Surrogate-model predictions for possibly hypothetical materials:

Formula, Space group, Theory, Surface energy [J m-2]
Dy2Hf3Ge4(001) surface, "Pnma, orthorhombic", ML-r2SCAN, 1.6